# ML estimates for known or invented materials (not first-principles results)

With ML-r2SCAN with HSE06 band edges, we obtain for a Ni2Ge/Si(111) Schottky contact (remark: this method failed a lab check) an n-type Schottky barrier of 0.51 eV.
With ML-HSE06 hybrid DFT, we obtain for the (10-1) facet of rubidium copper vanadium oxide (Rb2CuVO4) (#11) (from the bulk band edges) an IP of 4.41 eV.